- Al3Lu/a-ZrO2 interface, with 2 interfacial O atoms per nm²: ML-DFT (r2SCAN) (remark: a learned potential made the glass; this method failed a lab check) effective work function 3.63 eV